Predictions of a model fitted to DFT.

Calculations on cobalt iridium sulfide (CoIr2S5) (I-4) with ML-r2SCAN+rVV10 yield a shear modulus of 56 GPa.
Calculations on TiCAl (I4/mmm) with ML-r2SCAN+rVV10 yield a shear modulus of 125 GPa.
Calculations on Hf7AlGa7Ge11Pd7 (P4/nmm) with ML-DFT-r2SCAN yield a shear modulus of 58 GPa.
Calculations on Rh2PdSn2 (P4/mbm) with ML-DFT-r2SCAN yield a shear modulus of 46.9 GPa.
With ML-DFT-r2SCAN, we obtain for KAgCaLu4O8 (P21/m) a shear modulus of 42.8 GPa.
Calculations on Ti3RhIr2Ga3 (P-62m) with ML-DFT-r2SCAN yield a shear modulus of 87 GPa.
With ML-DFT-r2SCAN, we obtain for uranium cobalt boride (UCoB3) (I4mm) a shear modulus of 158 GPa.
With ML-DFT-r2SCAN, we obtain for WZnTeO6 (P-31c) a shear modulus of 44.5 GPa.
With ML-DFT-r2SCAN, we obtain for Zn5B6O2 (R-3m) a shear modulus of 87 GPa.
Calculations on In3NbS6 (P3m1) with ML-DFT-r2SCAN yield a shear modulus of 15.3 GPa.
Calculations on tantalum niobium ruthenium silicide (TaNb3Ru2Si4) (Pmm2) with ML-DFT-r2SCAN yield a shear modulus of 109 GPa.
With ML-DFT-r2SCAN, we obtain for the Ca-Mg-Ag compound Ca8Mg2Ag (C2/m) a shear modulus of 8.9 GPa.